{"formula": "SiAg2Te3P4S14", "sg": "P21", "case": "(100) surface, from the bulk band edges", "xc": "ML-r2SCAN+rVV10", "ionization potential (IP) [eV]": 5.83}